Read every value below as a machine-learned estimate of what the stated method would give, not as a calculation or measurement. Some random noise has been added.

Checked the ML-estimated HSE06 defect-pair binding energy (all species neutral, positive for attraction) for the B interstitial as a nearest neighbour of Be occupying one Sn site in litharge-type SnO and got 0.89 eV.
For the In(101)/C-ended W2C(110) (ζ-Fe2N structure) boundary decorated with F at a coverage of 0.89 ML (remark: this method has passed no lab check, and failed one on pairs that react), the ML-estimated r2SCAN+rVV10 relaxed separation work (lower of the values for leaving the impurity on the film or on the substrate) is 1.2 J/m².
Density functional theory with ML-estimated HSE06 puts the binding energy (neutral pair relative to its separate neutral parts, positive if bound) for Au substituting for Y next to P at a site normally held by Y in Y2O3 at 5.1 eV.
The ML-estimated HSE06 data give the pair dissociation energy (energy needed to split the neutral pair into isolated neutral defects) for Al2O3 (C2/m) containing the Ni interstitial and one Ni atom in an interstitial position as nearest neighbours as 1.4 eV.
What does ML-estimated HSE06 give for the capture energy (drop in energy on adding one neutral interstitial to the neutral cluster) of the W_i defect bound to a dopant-vacancy complex of composition Sb3V in silicon? 2.1 eV.
We report the ML-estimated r2SCAN+rVV10 interfacial work of separation for the interface between RuAl(110) and CrB-type TaB(111) containing C at a dose of 1.3e15 cm^-2 (remark: this method has passed no lab check, and failed one on pairs that react) as about 3.1 J/m2.
In the case of interstitial Nb at the plane of contact between Ta2Si and Si(001) (remark: an idealized interface), the dopant segregation energy (best interface site relative to the semiconductor interior, negative if the interface is preferred) from ML-estimated r2SCAN is about -1.4 eV.
In this work, the work of adhesion (energy per area to part the interface into relaxed surfaces, leaving the impurity where the energy is lower) for CuZn(110) on Mg-ended KMgF3(001) (cubic perovskite structure) with F at an areal density of 4.2 nm^-2 trapped beneath the film (remark: this method failed a lab check: a work of adhesion's change between two substrates) at the ML-estimated r2SCAN+rVV10 level is 0.5 J/m².
ML-estimated r2SCAN | a film of Pt(111) on antifluorite-type Li2O(111) with 4.8 Mn atoms per square nanometre at the interface (remark: not checked against measurements) | work of separation after relaxation | 2.1 J/m2
[ML-estimated HSE06] The attachment energy (one extra neutral interstitial joining a neutral cluster, positive if bound) for one Cr atom in an interstitial position trapped by a monovacancy with four Al substituted in its first shell in silicon is about 1.8 eV.
Within ML-estimated HSE06, the binding energy (energy released when two neutral defects form a neutral pair) for the 1NN complex of the B_Si substitutional defect with one Sb atom in place of a host O atom in SiO2 (P3221) comes to about 3.2 eV.
